At the ML-r²SCAN level, CoRu3P4 [R-3m] shows a G-modulus of 96 GPa.

At the ML-r2SCAN+rVV10 with HSE06 band edges level, the Ca<sub>4</sub>Sb<sub>2</sub>O(001) [I4/mmm]/KF(100) [Fm-3m] interface shows a valence band offset E<sub>v</sub>(Ca<sub>4</sub>Sb<sub>2</sub>O) − E<sub>v</sub>(KF) of 6.5 eV.

According to ML-r2SCAN+rVV10, ZrSiO<sub>4</sub>(110) [I4<sub>1</sub>/amd]/Ba<sub>3</sub>GeO(010) [Pnma] (remark: this method failed a lab check) has a work of separation of 1.0 J/m2.

At the ML-HSE06 level, As on Te's site in FeTe2 [Pnnm] (remark: further charges may be stable) shows an acceptor ionization energy (0/−) of 0.1 eV.